In place of calculations or measurements, all entries below give a machine-learned model's estimate of what the named method would yield. Some random noise has been added.

Q: What is the ML-hybrid DFT (HSE06) binding energy Eb for neutral pair from neutral constituents (> 0 is attractive) for the Sc–Mn complex (Sc_i–Mn_Ge) in zinc blende SiGe (ordered alloy)? A: 2.20 eV.
For boron occupying one Si site sitting between the V$_3$Pd (relaxed from COD 1523039) film and the silicon(111) surface (remark: an idealized interface), the ML-DFT (r2SCAN) dopant segregation energy is -0.6 eV.
Our ML-hybrid DFT (HSE06) estimate of the binding energy (positive if they attract) (between neutral defects) for Fe on Ga's site next to Ni on Ga's site in zinc-blende GaAs (F-43m) is 0.0 eV.
For the complex binding energy (energy released on pairing) for neutral pair from neutral constituents of interstitial Ti complexed with interstitial Ag in rutile O₂Sn (P4₂/mnm, no. 136), ML-hybrid DFT (HSE06) yields about 0.8 eV.
Applied to the CuPd(110)/PtCoO$_2$(11-20) interface with 1/2 ML of nitrogen (remark: not checked against measurements), ML-DFT (r2SCAN) gives the relaxed film-substrate work of separation as 0.7 J/m2.
The entry for the silver(001)/PdCoO$_2$(01-12) interface after the addition of a sheet density of 8.1e14 fluorine atoms per cm² (remark: this method has passed no lab check, and failed one on pairs that react) records the ML-r2SCAN+rVV10 relaxed separation work as 1.5 J/m2.
Result for the (Va_Ge + Au_Ge) complex in α-Ge, ML-hybrid DFT (HSE06) level, E_bind for neutral defects (energy released on pairing): about 1.1 eV.
For F in an interstitial position neighboring an O-site vacancy in rutile TiO2 (No. 136), ML-hybrid DFT (HSE06) gives the pair binding energy (positive = bound) for neutral pair from neutral constituents as about 5.91 eV.
Within ML-hybrid DFT (HSE06), the pairing energy (positive if bound) for neutral defects for the Zn–Na complex (Zn_Ge–Na_i) in zinc-blende Si0.5Ge0.5 (F-43m, chemically ordered alloy) comes to about 1.5 eV.
We report the ML-DFT (r2SCAN) film-substrate work of separation (including relaxation, with the impurity remaining on the surface where it is more stable) for the interface between palladium(111) and polar orthorhombic hafnia-type hafnium oxide (210) containing 4.4 boron atoms per square nanometre (remark: not checked against measurements) as 1.36 J/m2.
For Pd$_5$B$_2$ (relaxed from COD 1525620) on germanium(001) with one carbon atom in an interstitial position at the interface (remark: an idealized interface), the ML-DFT (r2SCAN) interfacial dopant segregation energy is -1.7 eV.
For the interface segregation energy (lowest-energy interface site minus semiconductor bulk site) for an extra platinum atom between lattice sites at the zinc/silicon(110) interface (remark: an idealized interface), the ML-DFT (r2SCAN) value is -1.95 eV.
With exchange and correlation described by ML-hybrid DFT (HSE06), the E_bind (> 0 is attractive) for neutral defects for a complex of B on a lattice site and vanadium on a lattice site in germanium is 0.8 eV.
Estimated segregation energy (dopant energy at the best interface site minus that inside the semiconductor) for a single silver interstitial sitting between the lanthanum disilicide film and the germanium(001) surface (remark: an idealized interface) (ML-DFT (r2SCAN)): -2.7 eV.
Our ML-hybrid DFT (HSE06) estimate of the E_b for neutral pair from neutral constituents (energy cost of separating the pair) for a Ni interstitial adjacent to substitutional F in diamond (carbon) is 7.17 eV.
Modelling tin(100) on tantalum carbide (001) with an amount of sulfur equivalent to 0.92 ML between them (remark: not checked against measurements) with ML-DFT (r2SCAN), one finds that the relaxed work of separation (cost per unit area of detaching the film, with the impurity on the more favourable face) is 0.35 J/m2.
The value we adopt for the ML-hybrid DFT (HSE06) complex binding energy (energy released on pairing) for neutral pair from neutral constituents of a defect pair of iron at an interstitial site and vanadium incorporated on the boron sublattice in c-BN is 0.8 eV.
We report the ML-hybrid DFT (HSE06) pair binding energy for neutral pair from neutral constituents (isolated defects minus complex) for a cobalt interstitial paired with a substitutional iron dopant in Ge as 1.61 eV.
